# Output of a DFT surrogate for materials that may not exist

ML-DFT (r2SCAN) run on ordered Sr3Sc1.5Ga0.5CoN2 [R3m, No. 160] finished: average volume per atom = 22.8 Å³/atom
ML-r²SCAN+rVV10 run on sillenite Bi12TiO20 finished: average volume per atom = 15.7 Å³/atom